Neural-network predictions

ML-r2SCAN predicts that FrRuF6 (R-3m) has a largest local spin moment inside an integration sphere of 1.6 μ_B.
ML-r2SCAN gives NbFe2Rh3 (C2/m) a largest local spin moment inside an integration sphere of 3.1 μ_B.
ML-r2SCAN predicts that Mg4MnN4 (P-1) has a largest local spin moment inside an integration sphere of 2.2 μ_B.
ML-r2SCAN+U gives Li4ThFeO6 (P2/c) a largest local spin moment inside an integration sphere of 3.4 μ_B.
ML-r2SCAN gives Ni2CoAlC (P4/mmm) a largest local spin moment inside an integration sphere of 1.0 μ_B.
ML-r2SCAN predicts that Y3MnGa3Si2 (P-62m) has a largest local spin moment inside an integration sphere of 3.5 μ_B.
ML-r2SCAN gives Cs3Pa2Al3FeTe15 (P21/c) a largest local spin moment inside an integration sphere of 3.4 μ_B.
ML-r2SCAN predicts that CrRh9Zn2 (P4/mmm) has a largest local spin moment inside an integration sphere of 2.5 μ_B.
ML-r2SCAN gives Ba2CoCuS (C2/m) a largest local spin moment inside an integration sphere of 1.6 μ_B.
ML-r2SCAN gives MgMn2Zn8Ru (Pbam) a largest local spin moment inside an integration sphere of 3.7 μ_B.
ML-r2SCAN predicts that Y4IrIn3 (I4/mmm) has a largest local spin moment inside an integration sphere of 0.3 μ_B.
ML-r2SCAN+U predicts that Mn4Al3Ni3N6O18 (I4/mmm) has a largest local spin moment inside an integration sphere of 3.7 μ_B.
ML-r2SCAN gives Mg24ZrIr7 (P-1) a largest local spin moment inside an integration sphere of 0.5 μ_B.
ML-r2SCAN gives TiV2Te (P42/mmc) a largest local spin moment inside an integration sphere of 0.8 μ_B.
ML-r2SCAN+rVV10 gives Fe4MnSe5 (I-4) a largest local spin moment inside an integration sphere of 3.8 μ_B.
ML-r2SCAN predicts that CoRh6Ir (P4/mmm) has a largest local spin moment inside an integration sphere of 2.2 μ_B.
ML-r2SCAN predicts that ZnNiCr4S8 (F-43m) has a largest local spin moment inside an integration sphere of 2.7 μ_B.
ML-r2SCAN predicts that Cr2Zn2Si7 (C2/m) has a largest local spin moment inside an integration sphere of 1.5 μ_B.
ML-r2SCAN gives NbV2Al2 (C2/m) a largest local spin moment inside an integration sphere of 0.7 μ_B.
ML-r2SCAN predicts that Ga4CoNi6Ir7Pt4 (R-3m) has a largest local spin moment inside an integration sphere of 2.1 μ_B.
ML-r2SCAN+U predicts that ordered Sr0.4Ca0.6VO3 (Cmm2) has a largest local spin moment inside an integration sphere of 0.8 μ_B.
ML-r2SCAN predicts that Ba2Sr2MnAg10Pt (Pmn21) has a largest local spin moment inside an integration sphere of 4.3 μ_B.
ML-r2SCAN predicts that ScMn4In3Ag8F32 (R-3) has a largest local spin moment inside an integration sphere of 3.5 μ_B.
ML-r2SCAN gives Ca3ScRu2O9 (P-3m1) a largest local spin moment inside an integration sphere of 1.3 μ_B.
ML-r2SCAN predicts that Fe3Ru6W2Au20 (P2/c) has a largest local spin moment inside an integration sphere of 3.3 μ_B.
ML-r2SCAN+U gives MnV4O5 (C2/m) a largest local spin moment inside an integration sphere of 4.0 μ_B.
ML-r2SCAN predicts that Sc2Co2GaC (Immm) has a largest local spin moment inside an integration sphere of 0.8 μ_B.
ML-r2SCAN+U gives NiSc2O4 (Fd-3m) a largest local spin moment inside an integration sphere of 1.7 μ_B.
ML-r2SCAN+U gives BaRaMn3O8 (P-42m) a largest local spin moment inside an integration sphere of 2.6 μ_B.
ML-r2SCAN gives Mo4GaAlC2 (P-6m2) a largest local spin moment inside an integration sphere of 0.3 μ_B.
ML-r2SCAN gives Cr5Ni (C2/m) a largest local spin moment inside an integration sphere of 2.5 μ_B.
ML-r2SCAN+U predicts that Ba2AgNi3F12 (C2/m) has a largest local spin moment inside an integration sphere of 1.7 μ_B.